| Formula | Symmetry | Functional | Drude plasma frequency [eV] |
|---|---|---|---|
| TiPd5P | No. 123 | ML-r2SCAN | 2.65 |
| Ti5AuRu6 | No. 71 | ML-r2SCAN | 3.66 |
| Sr2FeIrO6 | No. 12 | ML-r2SCAN+U | 1.77 |
| Fe2TiIn | No. 225 | ML-r2SCAN | 3.55 |
| Ni4Al3Si | No. 164 | ML-r2SCAN | 5.71 |
| Mg4Au3Ge | No. 123 | ML-r2SCAN | 7.94 |
| MgCu4P3 | No. 123 | ML-r2SCAN | 4.34 |
| SrHfAl4 | No. 216 | ML-r2SCAN | 3.38 |
| Mg2RuGa3 | No. 63 | ML-r2SCAN | 4.00 |
| MgCuSn | No. 186 | ML-r2SCAN | 6.24 |
| Pt5GaSb3 | No. 193 | ML-r2SCAN | 4.16 |
| FePt9Zn2 | No. 123 | ML-r2SCAN | 4.70 |
| Ni2Pd6Te | No. 71 | ML-r2SCAN | 3.31 |
| Ca3LaTi6Al18Ag8 | Pc | ML-r2SCAN | 2.07 |
| SrNiSiAs | No. 129 | ML-r2SCAN | 4.32 |
| ScTiFeCo | No. 216 | ML-r2SCAN | 3.74 |
| Mn2RhIr9 | No. 123 | ML-r2SCAN | 4.75 |
| SnBi3Ga4 | No. 38 | ML-r2SCAN+rVV10 | 5.46 |
| NiPtO4 | No. 109 | ML-r2SCAN+U | 1.62 |
| Al5S8 | No. 216 | ML-r2SCAN | 1.49 |
| Al3NiP8 | P-6m2 | ML-r2SCAN | 2.57 |
| Mg6Co2In | Immm | ML-r2SCAN | 3.13 |
| Sr2PdCu4In3 | P-4m2 | ML-r2SCAN | 4.97 |
| Ti24Ir15Ru4Rh5 | Immm | ML-r2SCAN | 3.23 |